## InGaTeSe<sub>4</sub> [Cc, #9]
ML-r²SCAN+rVV10 and r²SCAN results
elastic modulus c<sub>44</sub>: 14.7 GPa